This document contains no calculations or measurements, only machine-learned estimates of what each named method would give. Some random noise has been added.

The ML-estimated DFT-HSE06 number for the pair binding energy (neutral pair from neutral constituents, energy released on pairing) of the (Cu$_\text{Zr}$–La$_\text{Zr}$) defect complex in HZO (HfZrO$_4$) (Pc, No. 7, an ordered alloy) is 0.33 eV.
Density functional theory with ML-estimated DFT-r2SCAN puts the bulk-to-interface transfer energy (dopant energy at the best interface site minus that in the semiconductor) for interstitial Ta at the boundary between SiGe (001) and a film of FeB4 (relaxed from COD 1512396) (remark: an idealized interface) at about -3.4 eV.
The predicted binding energy (positive = bound) for neutral defects for a Sb dopant on a F site paired with a Ta dopant on a Ca site (SbF–TaCa) in calcium fluoride (Fm-3m), using ML-estimated DFT-HSE06, is 4.73 eV.
The interface segregation energy (lowest-energy interface site minus semiconductor bulk site) for an interface between HfGe and Si (111) containing Te on a host lattice site (remark: an idealized interface), according to ML-estimated DFT-r2SCAN, is -1.7 eV.
With exchange and correlation described by ML-estimated DFT-r2SCAN, the segregation energy (minimum dopant energy over interface sites minus its energy within the semiconductor) for CrGe on Si (111) with the Fe interstitial at the interface (remark: an idealized interface) is -2.4 eV.
